# Neural-network predictions (not first-principles results)

When orthorhombic NiSbO(PO4) (space group P212121, #19) is calculated with ML-r2SCAN+U, the G is 38.6 GPa.

We ran ML-r2SCAN on tetragonal SrNiPtGa2 (space group I-4m2, #119) and found that its G is 26.7 GPa.

When monoclinic AgBTeS (space group Cc, #9) is calculated with ML-r2SCAN, the G is 26.0 GPa.

When cubic Ba2CoSbO6 (space group Fm-3m, #225) is calculated with ML-r2SCAN+U, the G is 89 GPa.

We ran ML-r2SCAN on LaFe6Cu4Ni8 (space group C222) and found that its G is 63 GPa.

We ran ML-r2SCAN+U on monoclinic LiInPO4 (space group C2/c, #15) and found that its G is 36.3 GPa.

We ran ML-r2SCAN on Pd5Au7 (space group I-4m2) and found that its G is 39.2 GPa.

We ran ML-r2SCAN+rVV10 on orthorhombic SmAlSF4 (space group Pmmm, #47) and found that its G is 56 GPa.

We ran ML-r2SCAN on rhombohedral AlPt4Au4 (space group R-3m, #166) and found that its G is 40.1 GPa.

We ran ML-PBEsol on tetragonal Fe6H (space group P-4m2, #115) and found that its G is 88 GPa.

We ran ML-r2SCAN+U on monoclinic SrCo4F12 (space group C2/m, #12) and found that its G is 31.4 GPa.

We ran ML-r2SCAN on rhombohedral La4Sb3Se (space group R-3m, #166) and found that its G is 33.8 GPa.

When orthorhombic Na3Cu2Tc3O10 (space group Pnnm, #58) is calculated with ML-r2SCAN+U, the G is 70 GPa.

When Sr2ZnIn3 (space group Cm) is calculated with ML-r2SCAN, the G is 27.9 GPa.

We ran ML-r2SCAN on Ba2Fe2NiAgP4 (space group P-3m1) and found that its G is 36.3 GPa.

We ran ML-r2SCAN on rhombohedral TbPdAl (space group R-3m, #166) and found that its G is 38.4 GPa.

We ran ML-r2SCAN on Ba8RhPd2 (space group C2/m) and found that its G is 5.9 GPa.

We ran ML-r2SCAN on CaCdOTe (space group P63mc) and found that its G is 20.9 GPa.

We ran ML-r2SCAN on W2Zn3 (space group C2/m) and found that its G is 74 GPa.

When Cu4Bi2O (space group I4/mmm) is calculated with ML-r2SCAN+rVV10, the G is 19.9 GPa.

When Y2InAu3Al4 (space group P-4m2) is calculated with ML-r2SCAN, the G is 41.6 GPa.

When orthorhombic SrZrTe3 (space group Pnma, #62) is calculated with ML-r2SCAN+rVV10, the G is 22.1 GPa.

We ran ML-r2SCAN on monoclinic Sr2MgAl3 (space group Cm, #8) and found that its G is 29.7 GPa.

We ran ML-r2SCAN on tetragonal YCuOS (space group P4/nmm, #129) and found that its G is 43.9 GPa.